Estimated by a model fitted to DFT

ML-estimated r2SCAN+rVV10 predicts that RbO(011) with a VIr3(100) overlayer (remark: this method failed a lab check: work of separation) has a work of separation of 0.62 J/m².
ML-estimated r2SCAN+rVV10 gives CuBr(110) with a ZnSe(110) overlayer a work of separation of 0.74 J/m².
ML-estimated r2SCAN+rVV10 predicts that P4/nmm InBi(001) on Pm-3n V3Si(100) has a work of separation of 1.99 J/m².
ML-estimated r2SCAN+rVV10 predicts that BaF2(110) with a Mg2NF(001) overlayer has a work of separation of 0.73 J/m².
ML-estimated r2SCAN+rVV10 gives a film of Ce(001) on Y-terminated YB2(11−21) (remark: this method has passed no lab check, and failed one on pairs that react) a work of separation of 1.91 J/m².
ML-estimated r2SCAN+rVV10 gives Pt2Ge(11-21) with a Hf5Te4(110) overlayer a work of separation of 2.08 J/m².
ML-estimated r2SCAN+rVV10 predicts that LiGa(110) with a ScRh3(110) overlayer has a work of separation of 3.42 J/m².
ML-estimated r2SCAN+rVV10 gives KI(110) with a Mo5Si3(110) overlayer (remark: this method failed a lab check: work of separation) a work of separation of 0.67 J/m².
ML-estimated r2SCAN+rVV10 gives WC(10-10) with a MgB2(10-11) overlayer a work of separation of 3.46 J/m².
ML-estimated r2SCAN+rVV10 gives Na(100) with a HoTl(100) overlayer a work of separation of 1.08 J/m².
ML-estimated r2SCAN+rVV10 predicts that SiS2(100) with a ScRh3(111) overlayer (remark: this method failed a lab check: work of separation) has a work of separation of 2.18 J/m².
ML-estimated r2SCAN+rVV10 predicts that NaErS2(10-14) with a TiIr3(100) overlayer (remark: this method failed a lab check: work of separation) has a work of separation of 2.04 J/m².
ML-estimated r2SCAN+rVV10 gives CaH2(001) with a TbVO4(110) overlayer a work of separation of 0.98 J/m².
ML-estimated r2SCAN+rVV10 predicts that WS2(0001) with a ScB2(10-11) overlayer (remark: this method failed a lab check: work of separation) has a work of separation of 0.75 J/m².
ML-estimated r2SCAN+rVV10 gives Ta2C(10-10) with a NbGa3(101) overlayer a work of separation of 4.68 J/m².
ML-estimated r2SCAN+rVV10 gives C2/m Ta2Te3(20-1) on Fm-3m Co2MnSn(111) a work of separation of 1.57 J/m².
ML-estimated r2SCAN+rVV10 gives BaSe(100) with a Pd13Te3(100) overlayer (remark: this method failed a lab check: work of separation) a work of separation of 1.23 J/m².
ML-estimated r2SCAN+rVV10 predicts that TaGe2(0001) with a Ti2AlN(0001) overlayer has a work of separation of 5.46 J/m².
ML-estimated r2SCAN+rVV10 gives MgO(100) with a ZnWO4(010) overlayer a work of separation of 0.58 J/m².
ML-estimated r2SCAN+rVV10 gives BaCu2S2(101) with a ThO2(111) overlayer a work of separation of 0.6 J/m².
ML-estimated r2SCAN+rVV10 gives CsPbCl3(100) with an Ir3Si4(100) overlayer (remark: this method failed a lab check: work of separation) a work of separation of 0.79 J/m².
ML-estimated r2SCAN+rVV10 gives Na4OI2(001) with an Ir2P(111) overlayer (remark: this method failed a lab check: work of separation) a work of separation of 0.49 J/m².
ML-estimated r2SCAN+rVV10 predicts that Fm-3m NdTe(100) on Pm-3m Ca3PN(110) (remark: this method failed a lab check: work of separation) has a work of separation of 0.86 J/m².
ML-estimated r2SCAN+rVV10 predicts that Sc2Si2O7(110) with a TaB(010) overlayer (remark: this method failed a lab check: work of separation) has a work of separation of 2.52 J/m².
ML-estimated r2SCAN+rVV10 gives ScAlO3(100) with a β-W(110) overlayer (remark: this method failed a lab check: work of separation) a work of separation of 2.63 J/m².
ML-estimated r2SCAN+rVV10 gives I4/mmm TiAl3(112) on Pmmn RuB2(110) a work of separation of 3.69 J/m².
ML-estimated r2SCAN+rVV10 predicts that a film of La(001) on W5Si3(101) (remark: this method has passed no lab check, and failed one on pairs that react) has a work of separation of 3.29 J/m².
ML-estimated r2SCAN+rVV10 gives Bi(0001) on In2O3(0001) (corundum structure) (remark: this method failed a lab check: a work of adhesion's change between two substrates) a work of separation of 0.57 J/m².
ML-estimated r2SCAN+rVV10 predicts that I4/mmm Mn2Au(001) on I41/a ZrGeO4(112) (remark: this method failed a lab check: work of separation) has a work of separation of 2.23 J/m².
ML-estimated r2SCAN+rVV10 predicts that NaCl(100) with a NdOCl(001) overlayer has a work of separation of 0.47 J/m².
ML-estimated r2SCAN+rVV10 gives I4/mcm Zr2Si(101) on P6/mmm YB2(10-10) a work of separation of 4.4 J/m².
ML-estimated r2SCAN+rVV10 gives a film of Zr(0001) on ZrC(001) (remark: this method has passed no lab check, and failed one on pairs that react) a work of separation of 3.04 J/m².